Provenance: each value below was estimated by a machine-learned model emulating the named method, and none was calculated or measured. Some random noise has been added.

The surrogate DFT-HSE06 prediction for the binding energy Eb (positive if bound) for neutral pair from neutral constituents of Li replacing Ge next to O replacing Si (Li_Ge–O_Si) in zinc-blende Si0.5Ge0.5 (atomically ordered alloy) is about 3.6 eV.
In the case of an interstitial Hf atom trapped by the vacancy-dopant cluster Te3V in Si (silicon), the sequential binding energy (energy with which the preformed neutral cluster holds one further neutral interstitial) from surrogate DFT-HSE06 is about 1.3 eV.
With the surrogate DFT-HSE06 functional, the E$_{bind}$ for neutral defects (energy cost of separating the pair) for the Mg$_{Ge}$–Cu$_{i}$ pair in zincblende Si$_{0.5}$Ge$_{0.5}$ (#216, modeled as an ordered alloy) works out to 2.2 eV.
The table lists the surrogate DFT-HSE06 binding energy of the complex (isolated defects minus complex) for neutral defects for Ru on Si's site next to interstitial Ni in zinc-blende SiGe (F-43m, an ordered alloy) as 1.2 eV.
The short answer is that the surrogate DFT-HSE06 attachment energy (one extra neutral interstitial joining a neutral cluster, positive if bound) for the defect in elemental silicon made by adding Ni at an interstitial site to a vacancy with two Se on neighbouring lattice sites is about 2.5 eV.
Using surrogate DFT-HSE06, we find that the E_bind (neutral pair from neutral constituents, energy released on pairing) for an Au–Ti defect pair (Au_{i}–Ti_{Ge}) in germanium is 2.1 eV.
In the case of the B(Ge)-Zr(i) associate in diamond-cubic germanium, the association energy (neutral defects, isolated defects minus complex) from surrogate DFT-HSE06 is 1.79 eV.
The surrogate DFT-HSE06 number for the binding energy of the complex for neutral defects (isolated defects minus complex) of a carbon–molybdenum defect pair (C<sub>Si</sub>–Mo<sub>i</sub>) in Si-I is 0.40 eV.
Using surrogate DFT-HSE06, we find that the E_bind for neutral pair from neutral constituents (positive = bound) for the Cd-Cl pair (Cd_Ge–Cl_Ge) in α-Ge is about 2.09 eV.
